Estimated by a model fitted to DFT

We ran ML-predicted r2SCAN+rVV10 on P6/mmm SrPd5(10-10) on P63/mmc Zn(0001) and found that its work of separation (WoS) is 3.05 J/m^2. When the W2C(101)/BeS(111)A interface is calculated with ML-predicted r2SCAN+rVV10 (remark: this method failed a lab check: work of separation), the work of separation (WoS) is 2.39 J/m^2. We ran ML-predicted r2SCAN+rVV10 on C2/m TaSb2(20-1) on P63/mmc MoSe2(0001) (remark: this method failed a lab check: work of separation) and found that its work of separation (WoS) is 0.33 J/m^2. When the PbTe(100)/trigonal GeO2(01-11) interface is calculated with ML-predicted r2SCAN+rVV10, the work of separation (WoS) is 1.09 J/m^2. When the Y2BiO2(101)/Te2SO7(110) interface is calculated with ML-predicted r2SCAN+rVV10 (remark: this method failed a lab check: work of separation), the work of separation (WoS) is 1.08 J/m^2. We ran ML-predicted r2SCAN+rVV10 on the ZrPtGe(101)/rhombohedral InSe(0001) interface (remark: this method failed a lab check: work of separation) and found that its work of separation (WoS) is 0.85 J/m^2. When the NbB(010)/CoAl(100) interface is calculated with ML-predicted r2SCAN+rVV10, the work of separation (WoS) is 5.48 J/m^2. When Pm-3m CsBr(110) on P21 Te2O5(001) is calculated with ML-predicted r2SCAN+rVV10, the work of separation (WoS) is 0.39 J/m^2. When the TiC(100)/TiRu(110) interface is calculated with ML-predicted r2SCAN+rVV10, the work of separation (WoS) is 3.63 J/m^2. When the AlTi4N3(0001)/MgAl2C2(0001) interface is calculated with ML-predicted r2SCAN+rVV10 (remark: this method failed a lab check: work of separation), the work of separation (WoS) is 3.01 J/m^2. We ran ML-predicted r2SCAN+rVV10 on P63/mmc Cd(0001) on P63/mcm Ta5N6(0001) and found that its work of separation (WoS) is 1.88 J/m^2. We ran ML-predicted r2SCAN+rVV10 on Fm-3m SrF2(111) on I-42d ZnSnP2(110) and found that its work of separation (WoS) is 0.29 J/m^2. We ran ML-predicted r2SCAN+rVV10 on the body-centered cubic W(110)/Ni2Si(100) interface and found that its work of separation (WoS) is 4.76 J/m^2. When P63/mmc Hf(10-10) on P21/c MoO2(010) is calculated with ML-predicted r2SCAN+rVV10, the work of separation (WoS) is 4.31 J/m^2. We ran ML-predicted r2SCAN+rVV10 on the Sn(101)/YOF(01-12) interface (remark: this method failed a lab check: work of separation) and found that its work of separation (WoS) is 0.55 J/m^2. We ran ML-predicted r2SCAN+rVV10 on the MnO2(100)/ZnCl2(010) interface and found that its work of separation (WoS) is 0.69 J/m^2.